Mg2Ir2HfSn3 (Cm) by ML-r²SCAN => bulk modulus 114 GPa
SrFe2GeTe6 (P1) by ML-r2SCAN+rVV10 => energetic preference for ferromagnetism over the lowest-lying alternative ordering -275 meV per magnetic atom
InSb/InSb0.125As0.875 heterojunction (substrate: MgTe(110)) by ML-HSE06 + spin-orbit coupling => predicted band gap of the second layer 0.077 eV
Re12Ni4BPt6 (P-31m) by ML-r²SCAN => reflectance at a wavelength of 633 nm 66.0 %
Si18Cu11B8 (P4/mbm) by ML-r²SCAN => avg. Im ε_inter for λ from 800 to 2500 nm 36.6
Tl2La2SnSe6 (C2/m) by ML-r2SCAN+rVV10 shifted to the HSE06 gap => absorption threshold for vertical transitions at α = 1 μm⁻¹ 1.57 eV
BeWO4 (P2/c) by ML-r²SCAN => zero-point energy correction 88 meV per atom
HfNi4Rh (F-43m) by ML-r²SCAN => unscreened plasma energy of the conduction electrons 3.19 eV
CuSi5Te8 (I4/mmm) by ML-r2SCAN+rVV10 => magnitude of the spin polarization at the Fermi level 6.7 %
Ba6CaGa2P4Pd19 (P4/nmm) by ML-r²SCAN => heat of formation with spin-orbit effects included -0.77 eV/atom
MnPSe2I (Pbcm) by ML-r2SCAN+rVV10 => maximum ω_LO(Γ) 463 1/cm
CaCo3Ga2 (P6/mmm) by ML-r²SCAN => product of resistivity and mean free path 17.2 ×10⁻¹⁶ Ω m²